Estimates for ideal, clean interfaces

We ran ML-estimated r2SCAN+rVV10 on a film of BaMg2Bi2(0001) on rhombohedral Al2O3(0001) and found that its W_sep is 2.11 J/m². We ran ML-estimated r2SCAN+rVV10 on a film of Nb3Te(111) on Ho2O2Se(0001) (remark: this method failed a lab check: work of separation) and found that its W_sep is 2.05 J/m². We ran ML-estimated r2SCAN+rVV10 on a film of WO3(001) on Sb2Te3(0001) and found that its W_sep is 0.28 J/m². When Pm-3m FeNi3(100) on Cmc21 SrBi2Ta2O9(100) is calculated with ML-estimated r2SCAN+rVV10 (remark: this method failed a lab check: work of separation), the W_sep is 2.22 J/m². When C2/m Ni3Sn4(100) on R-3m Y2C(0001) is calculated with ML-estimated r2SCAN+rVV10, the W_sep is 2.88 J/m². When I4/mmm In(001) on Fm-3m La(100) is calculated with ML-estimated r2SCAN+rVV10, the W_sep is 2.05 J/m². When Fd-3m ZrMo2(100) on Pm-3m NdCd(110) is calculated with ML-estimated r2SCAN+rVV10, the W_sep is 3.01 J/m². We ran ML-estimated r2SCAN+rVV10 on a film of CaSO4(100) on GdVO4(100) and found that its W_sep is 1.22 J/m². We ran ML-estimated r2SCAN+rVV10 on a film of AlB2-type YSi2(10-10) on Ag(100) and found that its W_sep is 2.36 J/m². We ran ML-estimated r2SCAN+rVV10 on an Ir(001)/Mo2N(101) stack (remark: this method has passed no lab check, and failed one on pairs that react) and found that its W_sep is 4.6 J/m². When a film of ThP(100) on Hf(0001) is calculated with ML-estimated r2SCAN+rVV10, the W_sep is 2.55 J/m². We ran ML-estimated r2SCAN+rVV10 on Cmcm HfGe2(010) on P63/mcm Ti5Si3(10-10) and found that its W_sep is 3.77 J/m². We ran ML-estimated r2SCAN+rVV10 on a CuPd(110)/ZrSi2(001) stack (remark: this method has passed no lab check, and failed one on pairs that react) and found that its W_sep is 3.51 J/m². When P63/mmc Mg(0001) on R-3c NdAlO3(0001) is calculated with ML-estimated r2SCAN+rVV10 (remark: this method failed a lab check: work of separation), the W_sep is 0.93 J/m². We ran ML-estimated r2SCAN+rVV10 on a film of Ti2GaN(0001) on Fe3C(010) and found that its W_sep is 4.9 J/m². When Pm-3m LaMg(110) on Fd-3m ZrW2(110) is calculated with ML-estimated r2SCAN+rVV10, the W_sep is 3.23 J/m². When a film of Bi2TeO6(010) on AgTcO4(001) is calculated with ML-estimated r2SCAN+rVV10, the W_sep is 0.84 J/m². We ran ML-estimated r2SCAN+rVV10 on a film of SbI3(01-12) on wurtzite CuI(0001)B and found that its W_sep is 0.19 J/m². We ran ML-estimated r2SCAN+rVV10 on a film of LaAsTe(100) on MgGeP2(110) and found that its W_sep is 0.83 J/m². When P42/mnm MoO2(001) on P213 PdGa(100) is calculated with ML-estimated r2SCAN+rVV10, the W_sep is 1.67 J/m². We ran ML-estimated r2SCAN+rVV10 on Fm-3m Au(110) on Fm-3m Rh2P(110) and found that its W_sep is 2.37 J/m². We ran ML-estimated r2SCAN+rVV10 on Pm-3m ThRh3(100) on Fm-3m Ac(111) and found that its W_sep is 4.21 J/m². We ran ML-estimated r2SCAN+rVV10 on a V(110)/Sr-terminated SrHfO3(101) stack (remark: this method failed a lab check: a work of adhesion's change between two substrates) and found that its W_sep is 1.73 J/m². When a film of Sb2Te(0001) on Mo(110) is calculated with ML-estimated r2SCAN+rVV10, the W_sep is 2.01 J/m².